In place of calculations or measurements, all entries below give a machine-learned model's estimate of what the named method would yield. Some random noise has been added.

When a vacancy on the S sublattice immediately neighbouring an interstitial Ni atom in zinc-blende ZnS (remark: all defects neutral) is treated with ML-predicted HSE06, the defect-pair binding energy is 2.9 eV.
Q: What is the ML-predicted r2SCAN segregation energy (minimum dopant energy over interface sites minus its energy within the semiconductor) for the amorphous Ti0.6Zn0.4O1.6/SiGe(001) heterointerface hosting Sn occupying one Si site (remark: an idealized interface; a learned potential made the glass)? A: 0.2 eV.
Note that the ML-predicted r2SCAN interface segregation energy (referenced to the dopant inside the semiconductor, negative if the best interface site attracts it) for Ta at an interstitial site at the junction of WSi2 (MoSi2 type) and SiGe(001) (remark: an idealized interface) is -2.7 eV.
In the case of a single Fe interstitial at the interface between AgZn and Si(111) (remark: an idealized interface), the segregation energy (final minus initial energy as the dopant leaves the semiconductor interior for the best interface site) from ML-predicted r2SCAN is -1.48 eV.
ML-predicted r2SCAN interface segregation energy for a single O interstitial in the interfacial region of Li (bcc)/Ge(001) (remark: an idealized interface): -3.7 eV.
For the pair stabilization energy (energy saved by combining two neutral defects into a neutral complex) for zinc-blende ZnTe containing O at an interstitial site and a vacant Te site as nearest neighbours, the ML-predicted HSE06 value is 4.3 eV.
The value we adopt for the ML-predicted r2SCAN segregation energy (best interface site versus semiconductor bulk, negative values favour pile-up) of one Cl atom in an interstitial position in the interfacial region of Ti2Pd/SiGe(001) (remark: an idealized interface) is about -2.93 eV.
System: the interface between Sn(100) and ZnAl2O4(001) (spinel structure) containing 8.5 atoms of Zr per square nanometre (remark: not checked against measurements); functional: ML-predicted r2SCAN; work of separation (relaxed separated slabs minus the joined interface, per unit area, with the impurity on its preferred side): 1.6 J/m².
We consider Zr at an interstitial site at the interface between Cd (hcp) and SiGe(110) (remark: an idealized interface), for which the ML-predicted r2SCAN interfacial segregation energy (energy at the preferred interface site, taking the semiconductor interior as zero) is -1.9 eV.
Entry for the Al(001)/LaScO3(100) (orthorhombic perovskite structure) interface after the addition of 9.8e14 atoms/cm² of O (remark: not checked against measurements): ML-predicted r2SCAN relaxed separation energy per unit area = about 1.36 J/m2.
The ML-predicted HSE06 value of the pairwise binding energy for the nearest-neighbour pair of the Ru_Ge substitutional defect and a single N interstitial in SiGe (remark: all defects neutral) is about 0.82 eV.
The ML-predicted r2SCAN functional places the interfacial segregation energy (energy at the preferred interface site, taking the semiconductor interior as zero) for interstitial H at an interface site in the Tl/Si(001) stack (remark: an idealized interface) at about -1.5 eV.
Estimated pair binding energy for the first-neighbour pair formed by a substitutional Ru atom and Cd on a host lattice site in germanium (remark: all defects neutral) (ML-predicted HSE06): 0.53 eV.
If ML-predicted r2SCAN is used for the In(101)/tetragonal zirconia-type ZrO2(001) boundary decorated with 4.8 atoms of F per square nanometre (remark: not checked against measurements), the resulting work of separation is 1.1 J/m².
